The numbers that follow are not calculations or measurements: all are machine-learned estimates of what the specified method would give. Some random noise has been added.

Within ML-HSE06, the binding energy for a single Cu atom replacing Al directly beside substitutional Sc on the La site in rhombohedral LaAlO3 (remark: all defects neutral) comes to 0.19 eV.
Note on Ni(001) deposited over an amount of O equivalent to 0.77 ML on X2 oxyorthosilicate-type Y2SiO5(-111) (remark: not checked against measurements): work of adhesion (energy per area to part the interface into relaxed surfaces, leaving the impurity where the energy is lower) with ML-r2SCAN is 0.7 J/m2.
The ML-r2SCAN prediction for the work of adhesion (energy per area to part the interface into relaxed surfaces, leaving the impurity where the energy is lower) of Al(111) on Zr-ended ZrB2(0001) (aluminium diboride structure) with 11.5 H atoms per square nanometre between them (remark: not checked against measurements) is about 1.36 J/m2.
The ML-r2SCAN data give the separation energy per unit area (after relaxation, impurity kept on the side that minimizes the energy) for a film of Ni(111) on TaN(001) (rock salt structure) with 11.4 atoms of B per square nanometre at the interface (remark: not checked against measurements) as 3.0 J/m2.
Density functional theory with ML-r2SCAN puts the work of separation after relaxation for CrB-type TaB(101) covered first with an amount of Mn equivalent to 0.56 ML and then with Au(001) (remark: not checked against measurements) at 3.09 J/m².
For one Na atom in an interstitial position at the interface of Si(001) with an overlayer of amorphous Al2O3 (remark: an idealized interface; a learned potential made the glass), the interfacial segregation energy expected from ML-r2SCAN is -2.9 eV.
The relaxed work of separation for the Pt(001)-on-Sr-ended orthorhombic perovskite-type SrHfO3(101) interface carrying H at a coverage of 1/3 ML (remark: this method failed a lab check: a work of adhesion's change between two substrates), according to ML-r2SCAN+rVV10, is 1.6 J/m².
ML-HSE06 puts the overall binding energy for a single BeBiV defect in Si (Fd-3m) (remark: all defects neutral) at 3.6 eV.
